A fitted model's guesses (not calculations)

[ML-HSE06] amorphous tantalum silicon yttrium oxynitride (Ta0.4Si0.37Y0.23O1.293N0.528) (remark: a learned potential made the glass): predicted gap with tail states = 3.69 eV
[ML-r²SCAN] amorphous Al0.54Ti0.31Si0.15Ox (remark: a learned potential made the glass): predicted gap with tail states = 3.10 eV
[ML-HSE06] amorphous Ge0.79Y0.21Ox (remark: a learned potential made the glass): predicted gap with tail states = 4.72 eV
[ML-r²SCAN] amorphous Ta0.62Al0.26La0.09Si0.03Ox (remark: a learned potential made the glass): predicted gap with tail states = 3.76 eV
[ML-r²SCAN] amorphous Ta73Si27 oxynitride with 13% N (remark: a learned potential made the glass): predicted gap with tail states = 2.98 eV
[ML-r²SCAN] amorphous As76Ta24 oxide (remark: a learned potential made the glass): predicted gap with tail states = 3.37 eV
[ML-HSE06] amorphous Mg0.7Si0.17Ta0.07Al0.06Ox (remark: a learned potential made the glass): predicted gap with tail states = 5.00 eV
[ML-r2SCAN+D3] amorphous Se0.86Si0.14 (remark: a learned potential made the glass): predicted gap without tail states = 1.80 eV